Mg2Nb2O7 (space group P21/c), Nb-site vacancy by ML-r2SCAN with HSE06 band edges (remark: further charges may be stable) => transition level ε(0/+) measured from the VBM 1.49 eV
BaCuAsS3 (space group Pbam), (010) surface, from the bulk band edges by ML-hybrid DFT (HSE06) => ionisation energy 5.03 eV
Li15Mn10Se24Te16Ti9(11-23) (space group R-3) by ML-r2SCAN+rVV10 => surface energy per unit area 0.52 J/m²
Cr2O11Sb2 (space group R-3m) by ML-r2SCAN+U => modulus of rigidity (G) 28.6 GPa
GaMg5Ni7Rh4 (space group Immm) by ML-DFT (r2SCAN) => predicted bandgap energy 0.00 eV
HfSe3(001)/Cu2CdGeTe4(110) stack by ML-r2SCAN+rVV10 with HSE06 band edges => valence band offset E_v(HfSe3) − E_v(Cu2CdGeTe4) -0.42 eV
O3Tl2Zr(100) (space group Pnma) by ML-DFT (PBEsol) => ionisation energy 4.87 eV
amorphous Al50O41Si9 oxide by ML-DFT (r2SCAN) (remark: a learned potential made the glass) => formation energy -2.98 eV per atom
Al, dilute Sn impurity by ML-DFT (r2SCAN) => solution energy relative to the elemental solute 1.14 eV
Li2CdSnS4 (space group C2221) by ML-r2SCAN+rVV10 => ΔH_f -0.99 eV per atom
melt-quenched amorphous arsenic-antimony-selenium (36 at.% As, 18 at.% Sb and 46 at.% Se) by an ML model of a learned potential => density 4.69 g/cm3
HfO4Ti (space group P2/c), Nb-for-Hf substitution, at the allowed chemical potentials that minimize its formation energy by ML-r2SCAN with HSE06 band edges (remark: further charges may be stable) => midgap formation energy 0.10 eV